Crystal; Space group; Theory; Plasmonic quality factor −ε_1/ε_2 at 633 nm
Au2RhPd; P4/mmm; ML-DFT-r2SCAN; 0.60
Mn3Nb3Cr3Co; Pm, #6; ML-DFT-r2SCAN; 0.01
SrLaAgAs3; Fmmm, #69; ML-DFT-r2SCAN; 0.02
Y3Mg3ZnPdB; P-6; ML-DFT-r2SCAN; 0.36
YRh4Bi2; R-3m; ML-DFT-r2SCAN; 0.24
SrNi2As2; P4/nmm; ML-DFT-r2SCAN; 0.48
Mg9Sc8Cd2N16; P-1, #2; ML-DFT-r2SCAN; 0.02
Mn3CoSn6AsPt5; Pmc21; ML-DFT-r2SCAN; 0.03
TaNbWMo3; P2_1/m, #11; ML-DFT-r2SCAN; 0.09
Ba2Pt4GaSn3; P-4m2, #115; ML-DFT-r2SCAN; 0.57
Mg4Pd2Au3; C2/m, #12; ML-DFT-r2SCAN; 1.64
MgCu6Al6; Immm, #71; ML-DFT-r2SCAN; 0.44